GeSi$_4$Ti$_6$ (space group P$\bar{6}$m2) | ML-r²SCAN | plasma energy ħω_p: 2.4 eV
AlCoNi$_2$ (space group P4/mmm) | ML-r²SCAN | plasma energy ħω_p: 4.7 eV
Mg6Ga11FeNi9Au6 (space group C2/m) | ML-r²SCAN | plasma energy ħω_p: 3.7 eV
GaLiMgPt (space group P$\bar{3}$m1) | ML-r²SCAN | plasma energy ħω_p: 6.5 eV
Zr10Ga3GeBi2 (space group I4/mcm) | ML-r²SCAN | plasma energy ħω_p: 2.2 eV
Ga$_3$Mg$_2$Ti$_5$Y$_2$ (space group P3m1) | ML-r²SCAN | plasma energy ħω_p: 1.5 eV
Al$_5$Co$_{21}$Ge$_{15}$Sn$_7$ (space group Pmma) | ML-r²SCAN | plasma energy ħω_p: 2.7 eV
Cr$_5$W (space group Cmmm) | ML-r²SCAN | plasma energy ħω_p: 3.0 eV
Ba2Pt3Si5 (space group Ibam) | ML-r²SCAN | plasma energy ħω_p: 3.1 eV
Am$_3$Cs$_2$O$_6$ (space group C2/m) | ML-r²SCAN | plasma energy ħω_p: 0.8 eV
ordered Zr$_{0.5}$Ti$_{0.5}$Pd (space group P4/mmm) | ML-r²SCAN | plasma energy ħω_p: 4.7 eV
Mo3TiFe2 (space group P4/mmm) | ML-r²SCAN | plasma energy ħω_p: 4.5 eV